All results below come from a machine-learned surrogate that estimates what the named method would give; none is a calculation or measurement. Some random noise has been added.

For reference, the ML-estimated HSE06 pair stabilization energy (energy saved by combining two neutral defects into a neutral complex) for the 1NN complex of the Ag-on-Ge substitution with one Ni atom in place of a host Ge atom in Ge is 0.48 eV.
With exchange and correlation described by ML-estimated HSE06, the attachment energy (one extra neutral interstitial joining a neutral cluster, positive if bound) for one Li atom in an interstitial position bound to the AlV complex in Si is 1.7 eV.
For a single Ag interstitial placed at the Zr5Ge3 (Mn5Si3 type)-on-Ge(111) interface (remark: an idealized interface), the segregation energy (best interface site versus semiconductor bulk, negative values favour pile-up) expected from ML-estimated r2SCAN is -1.9 eV.
At the ML-estimated r2SCAN level, the dopant segregation energy for Be occupying one Si site at an interface site in the amorphous SiO1.22N0.52/Si(001) stack (remark: an idealized interface; a learned potential made the glass) is -1.5 eV.
The ML-estimated HSE06 value of the neutral-pair binding energy (positive when the pair is more stable than its separate neutral parts) for wurtzite AlN with a single Pd atom replacing Al sitting right next to interstitial W is 4.2 eV.
With the ML-estimated r2SCAN functional, the segregation energy for substitutional Be at an interface site in the Ba/SiGe(110) stack (remark: an idealized interface) works out to -0.9 eV.
For the work of separation after relaxation for Ni(001)/In2O3(110) (bixbyite structure) with 2.8e14 F atoms per square centimetre between film and substrate (remark: not checked against measurements), the ML-estimated r2SCAN value is 1.4 J/m².
For the neutral-pair binding energy (positive when the pair is more stable than its separate neutral parts) for a complex of an extra Mn atom between lattice sites and one Cr atom in place of a host Ge atom at nearest-neighbour separation in germanium, the ML-estimated HSE06 value is 2.54 eV.
The ML-estimated HSE06 prediction for the association energy (energy released on pairing, with all species neutral) of the Li_Si substitutional defect with substitutional Bi on the C site as its nearest neighbour in SiC (P63mc) is 5.8 eV.
